Surrogate-model predictions for materials that may not exist (not first-principles results):

ML-r²SCAN+rVV10 with HSE06 band edges predicts that CaO(100)/MgO2H2(0001) has a hole barrier from CaO into MgO2H2 of 1.25 eV.
ML-r²SCAN gives a (51-5) slab of CuZnAlTe3 (Cm) (from the bulk band edges) an ionization potential (IP) of 4.80 eV.
ML-r²SCAN+U predicts that AgNiMoF6 (P-31c) has a hole mass of 7.3 m₀.
ML-DD-RSH-CAM gives Ag on Mg's site in Mg2Ge3O8 (C2/m) (remark: further charges may be stable) a (-1/0) defect level above the top of the valence band of 4.17 eV.
ML-HSE06 + SOC predicts that In0.3125Al0.6875As0.4375Sb0.5625/Cd0.3125Mg0.6875S on In0.375Al0.625As(001) (remark: this method failed a lab check) has a hole barrier from In0.3125Al0.6875As0.4375Sb0.5625 into Cd0.3125Mg0.6875S of 2.39 eV.
ML-r²SCAN gives an isolated Hf solute atom in Ag an impurity solution energy relative to its pure element of 0.55 eV.
ML-r²SCAN+U predicts that Tl2CdCoTe4 (I-4) has a ΔEf of -0.21 eV atom⁻¹.
ML-HSE gives Sr2YNbO6 (Pn-3) an electronic part of the relative permittivity (εel) of 3.95.
ML-r²SCAN+D4 gives WMoY8 (Pc) a ΔEf of 0.09 eV atom⁻¹.
ML-r²SCAN predicts that a neutral vacancy on the Hg sublattice in HgTe (F-43m) (at the Hg-rich extreme) has a formation energy E_f of 1.30 eV.
ML-HSE06+D3 predicts that V4O3 (Pnma) has a predicted band gap of 0.27 eV.
an ML model of a dielectric-dependent hybrid + SOC gives the junction between β-(Al0.125Ga0.875)2O3 and β-(Al0.625Sc0.375)2O3 (substrate: β-In0.25Ga1.75O3(001)) (remark: this method failed a lab check) a hole barrier from β-Al0.25Ga1.75O3 into β-Al1.25Sc0.75O3 of 0.22 eV.
ML-r²SCAN predicts that LiTi10Al8Ni (P42/mnm) has a bare plasma frequency ωpl of 1.84 eV.
ML-GGA-PBEsol predicts that Y35Al35Ga7Rh3 (I-4m2) has a ρ(300 K) of 141 micro-ohm cm.
ML-r²SCAN gives the (101) surface of SrCa2LaZnFeNb2O12 (Cc) an E_surf of 1.20 J/m².
ML-r²SCAN gives a ZrIr3 contact on GaAs(110) an interface energy of 0.62 J/m².